# Values estimated by a neural network for real and hypothetical materials

Calculations on monoclinic Mg1 O16 W4 Zn3 in P2, No. 3 with ML-DFT-r2SCAN (remark: without LO-TO splitting) yield a highest zone-center phonon frequency of 907 cm⁻¹. Calculations on orthorhombic B2 Ni5 O10 Si1 in Pnma, No. 62 with ML-r2SCAN+U (remark: without LO-TO splitting) yield a highest zone-center phonon frequency of 1450 cm⁻¹. Calculations on tetragonal Fe1 Ir4 O20 Sr10 in I4/m, No. 87 with ML-r2SCAN+U (remark: without LO-TO splitting) yield a highest zone-center phonon frequency of 723 cm⁻¹. Calculations on BeNiAl3BO8 in Pmc21 with ML-r2SCAN+U (remark: without LO-TO splitting) yield a highest zone-center phonon frequency of 1062 cm⁻¹. With ML-HSEsol, we obtain for tetragonal In3 Rb1 Si2 Te2 in P-4m2, No. 115 (remark: without LO-TO splitting) a highest zone-center phonon frequency of 400 cm⁻¹. With ML-DFT-r2SCAN, we obtain for tetragonal Ba1 Mo1 O4 in I4_1/amd, No. 141 (remark: without LO-TO splitting) a highest zone-center phonon frequency of 921 cm⁻¹. Calculations on monoclinic Ba3 Cs6 O18 S2 Se4 in C2, No. 5 with ML-DFT-r2SCAN (remark: without LO-TO splitting) yield a highest zone-center phonon frequency of 1027 cm⁻¹. With ML-DFT-HSE06, we obtain for rhombohedral Al2 Mn1 Sb2 Te2 Zn1 in R3m, No. 160 (remark: without LO-TO splitting) a highest zone-center phonon frequency of 337 cm⁻¹. With ML-r2SCAN+U, we obtain for trigonal Ce1 F2 O7 S1 V2 in P3m1, No. 156 (remark: without LO-TO splitting) a highest zone-center phonon frequency of 1139 cm⁻¹. With ML-DFT-r2SCAN, we obtain for hexagonal Li3 O1 in P6_3/mcm, No. 193 (remark: without LO-TO splitting) a highest zone-center phonon frequency of 677 cm⁻¹. Calculations on orthorhombic Hg1 Se4 Sn3 in Pmn2_1, No. 31 with ML-r2SCAN+rVV10 (remark: without LO-TO splitting) yield a highest zone-center phonon frequency of 177 cm⁻¹. Calculations on tetragonal Nb2 S18 Ta9 V1 in I-42m, No. 121 with ML-DFT-r2SCAN (remark: without LO-TO splitting) yield a highest zone-center phonon frequency of 427 cm⁻¹.